Estimates, from a fitted model

ML-estimated highest zone-centre phonon frequency [cm-1]
HgZn₂Te₃ (mercury zinc telluride) | 190
EuO(NO₃) | 1300
CuS₀.₆W₀.₄O₄ (Pnma) | 1200
HgTe₀.₇₅S₀.₂₅ | 260
Cs2LiFe(InN)6 | 620
W2Ti3Si4 | 480
PH₄B(MoP)₄ | 1600
ScPS4 | 610
Na₀.₉₃Ag₁.₀₇MoO₄ (sodium silver molybdenum oxide) | 860
Cs₀.₂K₁.₈NaMnC₆N₆ | 2100
FeLa₂S₄ (iron lanthanum sulfide) | 360
Mn₁.₆₈Cu₁.₃₂FeO₆ (manganese copper iron oxide) | 680
Rb₂KSc₀.₉₉Ti₀.₀₁F₆ | 510
Ru2C | 670
NdFe₃(ScO₃)₄ | 700
CsAs₃ (cesium arsenide) | 310